Learned estimates of DFT results for possibly hypothetical materials (not first-principles results)

TaHfSi₄ (space group Amm2); ML-r²SCAN+rVV10; density: 8.44 g/cm³
SiC₂N₄(100)/AlGaAs₂(100) [zincblende (110)] stack, fit 2; ML-r²SCAN+rVV10 with HSE06 band edges; conduction offset (film less substrate): 1.91 eV
CsAgPdS2 (space group P21/m); ML-r²SCAN+rVV10; Young's modulus: 41.5 GPa
HfNiC (space group P6̄2m); ML-r2SCAN meta-GGA; interband ε2 (1.5 eV): 20.2